crystal & functional & remark & result \\
\hline
amorphous Si56Al44 oxynitride with 24% N & ML-r2SCAN & a learned potential made the glass & predicted E$_{gap}$ (incl. tail states) 3.69 eV \\
SiO$_2$–La$_2$O$_3$–SrO glass (69.7 mol% SiO$_2$, 12.4 mol% La$_2$O$_3$, 18 mol% SrO) & ML-r2SCAN & a learned potential made the glass & predicted E$_{gap}$ (incl. tail states) 4.49 eV \\
As$_{31}$Te$_{69}$ glass (at.%) & ML-HSE06 & a learned potential made the glass & predicted E$_g$ (without band tails) 1.25 eV \\
Ge$_{0.86}$Ti$_{0.14}$O$_{1.29}$N$_{0.48}$ glass & ML-HSE06 & a learned potential made the glass & predicted E$_{gap}$ (incl. tail states) 3.29 eV \\
Ge$_{15}$Si$_8$Sb$_6$Se$_{71}$ glass (at.%) & ML-HSE06 & a learned potential made the glass & predicted E$_g$ (without band tails) 2.36 eV \\
Si$_{16}$Sb$_{12}$Se$_{72}$ glass (at.%) & ML-HSE06 & a learned potential made the glass & predicted E$_g$ (without band tails) 2.22 eV \\
Ga$_7$As$_{36}$Se$_{57}$ glass (at.%) & ML-HSE06 & a learned potential made the glass & predicted E$_g$ (without band tails) 2.11 eV \\
Ge$_{19}$As$_{39}$Te$_{42}$ glass (at.%) & ML-HSE06 & a learned potential made the glass & predicted E$_g$ (without band tails) 1.40 eV \\
GeO$_2$–Al$_2$O$_3$–Ta$_2$O$_5$ glass (75 mol% GeO$_2$, 22.5 mol% Al$_2$O$_3$, 2.5 mol% Ta$_2$O$_5$) & ML-r2SCAN & a learned potential made the glass & predicted E$_{gap}$ (incl. tail states) 3.67 eV \\
Ga$_{22}$Sb$_{11}$Te$_{33}$Se$_{34}$ glass (at.%) & ML-r²SCAN+D3 & a learned potential made the glass & predicted E$_g$ (without band tails) 1.27 eV \\
Si$_{28}$As$_{30}$Te$_{18}$Se$_{24}$ glass (at.%) & ML-HSE06 & a learned potential made the glass & predicted E$_g$ (without band tails) 2.00 eV \\
Si$_{0.77}$Ta$_{0.23}$O$_{1.39}$N$_{0.49}$ glass & ML-r2SCAN & a learned potential made the glass & predicted E$_{gap}$ (incl. tail states) 2.49 eV \\
amorphous Ge20As11Se69 & ML-HSE06 & a learned potential made the glass & predicted E$_g$ (without band tails) 2.37 eV \\
As$_{40}$Te$_6$Se$_{36}$S$_{18}$ glass (at.%) & ML-r²SCAN+D3 & a learned potential made the glass & predicted E$_g$ (without band tails) 1.67 eV \\
amorphous Si80Sc20 oxide & ML-r2SCAN & a learned potential made the glass & predicted E$_{gap}$ (incl. tail states) 4.47 eV \\
Ge$_{32}$Si$_{18}$Sb$_{17}$Se$_{33}$ glass (at.%) & ML-r²SCAN+D3 & a learned potential made the glass & predicted E$_g$ (without band tails) 1.26 eV \\
amorphous As57Y27La16 oxide & ML-r2SCAN & a learned potential made the glass & predicted E$_{gap}$ (incl. tail states) 3.76 eV \\
La$_{0.57}$Si$_{0.25}$Ti$_{0.18}$O$_{0.88}$N$_{0.56}$ glass & ML-HSE06 & a learned potential made the glass & predicted E$_{gap}$ (incl. tail states) 3.54 eV \\
amorphous Si40Ge22Se26Te12 & ML-r²SCAN+D3 & a learned potential made the glass & predicted E$_g$ (without band tails) 1.40 eV \\
Al$_{0.53}$Si$_{0.47}$O$_{1.1}$N$_{0.43}$ glass & ML-HSE06 & a learned potential made the glass & predicted E$_{gap}$ (incl. tail states) 4.45 eV \\
Te$_{80}$Ga$_{10}$Si$_{10}$ glass & ML-HSE06 & a learned potential made the glass & predicted E$_g$ (without band tails) 1.34 eV \\
Si$_{0.52}$Ti$_{0.48}$O$_{1.41}$N$_{0.4}$ glass & ML-HSE06 & a learned potential made the glass & predicted E$_{gap}$ (incl. tail states) 3.11 eV \\
Al$_{0.57}$Si$_{0.43}$O$_{1.27}$N$_{0.3}$ glass & ML-HSE06 & a learned potential made the glass & predicted E$_{gap}$ (incl. tail states) 4.56 eV \\
amorphous La57Ti30Si13 oxide & ML-r2SCAN & a learned potential made the glass & predicted E$_{gap}$ (incl. tail states) 3.68 eV \\